These calculated values have been blurred a little, so none is exact

Formula	Symmetry	Case	Theory	Reaction energy gain for Ge_Al(-1) + Ge_Al(+1) → Ge_Al–Ge_Al(0) [eV]
wurtzite AlN	P63mc	Ge_Al-Ge_Al pair	approximate HSE06	0.56